A fitted model's guesses for possibly hypothetical materials (not simulated directly).

Compound & Method & n-type barrier height [eV] \\
\hline
Sr(001) on KBr(001) (rock salt structure) & ML-r2SCAN+rVV10 with HSE06 band edges & 0.6 \\